Rough figures, taken from calculations and perturbed at random

Formula; Space group; System; Functional; Remark; Result
4H-silicon carbide; -; substitutional aluminum impurity at the silicon site complexed with a substitutional magnesium impurity at the silicon site (Al_Si–Mg_Si); approximate HSE06; at or just beyond a band edge in HSE06; transition level ε(0/+) measured from the VBM 0.06 eV
polar orthorhombic hafnium oxide; Pca2₁; substitutional tantalum impurity at the hafnium site complexed with hydrogen at an interstitial site (Ta_Hf–Hᵢ); approximate HSE06; some electrons of Ta_Hf–H_i(-5) may be the host's own; transition level ε(5-/3-) measured from the VBM 5.63 eV
monoclinic zirconia; P2₁/c; substitutional niobium impurity at the zirconium site complexed with a substitutional yttrium impurity at the zirconium site (Nb_Zr–Y_Zr); approximate HSE06; -; complex binding energy ((Nb_Zr–Y_Zr)× from Nb_Zr• + Y_Zr′, positive = bound) 0.3 eV